Machine-learning estimates, not calculations

| Crystal | Space group | System | Theory | Result |
|---|---|---|---|---|
| 3C-SiC | F-43m | N replacing a C atom beside Cr on the C site | ML-HSE06 | binding energy of the pair in charge state +2 -0.2 eV |
| monoclinic HfO2 | - | Li_Hf-W_Hf pair | surrogate HSE06 | binding energy (positive if they attract) (Li_Hf(-3) + W_Hf(+2) → Li_Hf–W_Hf(-1)) 1.81 eV |
| theta-Al2O3 | C2/m | nearest-neighbor pair of an extra, interstitial iron atom and calcium replacing an aluminum atom | estimated HSE06 | energy gain upon Ca_Al(0) + Fe_i(+3) → Ca_Al–Fe_i(+3) 1.08 eV |
| diamond cubic Si | - | nearest-neighbor pair of a Mn interstitial and Te substituting for Si | ML-HSE06 | binding energy when E_F lies at the valence band's top -0.88 eV |